# Approximate values from a learned model for real and hypothetical materials

Calculations on Rh(001)/YB-ended aluminium diboride-type YB2(11−21) with ML-r2SCAN+rVV10 (remark: this method failed a lab check) yield a work of separation of 4.63 J/m².
Calculations on rhombohedral Mg4SnTe2O12 in R-3 with ML-r²SCAN yield a static dielectric constant of 10.0.
Calculations on the ZrNi2Si2/AlGaN2(0001) interface with ML-r2SCAN with HSE06 band edges (remark: this method failed a lab check) yield an electron barrier of 1.20 eV.
With ML-r²SCAN, we obtain for crystalline AuW in contact with a-ZrO2, interfacial oxygen 2 nm⁻² (remark: a learned potential made the glass; this method failed a lab check) an effective work function of 4.47 eV.
Calculations on Sr21B6N20 in P2 with ML-r²SCAN yield an electron effective mass of 0.45 electron masses.
With ML-r²SCAN, we obtain for the (Bi_Si + Si_Bi) defect complex in trigonal BiSiTe3 in P-31m (charge: 0) an energy to exchange two nearby atoms of 1.84 eV.
Calculations on tetragonal LuV5 in P4/mmm with ML-r²SCAN yield a bulk modulus of 93 GPa.
Calculations on rhombohedral MnAl2As3 in R3m with ML-r²SCAN yield a formation energy of -0.42 eV per atom.